Calculated results with some random noise added

1. sinoite (Si2N2O), B on the Si sublattice paired with a single O vacancy at nearest-neighbour distance: approximate HSE06 binding energy associated with B_Si(-1) + v_O(+2) → B_Si–v_O(+1) 4.52 eV
2. diamond cubic Si (space group Fd-3m), Ga_Si-C_i complex: approximate HSE06 (remark: the host may rearrange around Ga_Si–C_i(+1)) binding energy (positive if they attract) (Ga_Si(-1) + C_i(+1) + h⁺ → Ga_Si–C_i(+1)) 1.4 eV
3. wurtzite BeO, H at an interstitial site directly beside interstitial H: approximate HSE06 pair binding energy (H_i(-1) + H_i(+1) → H_i–H_i(0)) 2.34 eV
4. wurtzite GaN, N monovacancy adjacent to the Cd-on-Ga substitution: approximate HSE06 complex binding energy for total charge +2 2.5 eV
5. zinc-blende GaSb, interstitial Si atom carrying total charge +2: approximate HSE06 migration enthalpy (in all three dimensions) 1.84 eV
6. HfZrO4 (space group Pc), Ta_Hf-O_i complex, an ordered alloy: approximate HSE06 (remark: the host may rearrange around Ta_Hf–O_i(+3)) transition level for +3/+1 relative to the VBM 1.14 eV
7. monoclinic ZrO2, substitutional Y on the Zr sublattice: approximate HSE06 (remark: the host may rearrange around Y_Zr(+1)) ε(+1/0) above the valence band maximum -0.21 eV
8. tetragonal SrTiO3, Na_Sr substitutional defect with one Al atom in place of a host Ti atom as its nearest neighbour: approximate HSE06 (remark: sensitive to the host's soft mode; the perfect host can distort, which the reference lacks; the host may rearrange around Al_Ti–Na_Sr(0)) binding energy (positive if they attract) (Al_Ti(+1) + Na_Sr(-1) → Al_Ti–Na_Sr(0)) 0.6 eV